Zn₃Ho (space group No. 221), neutral vacancy on the Zn sublattice, Zn-rich limit
functional: ML-r2SCAN
ΔEf: 0.91 eV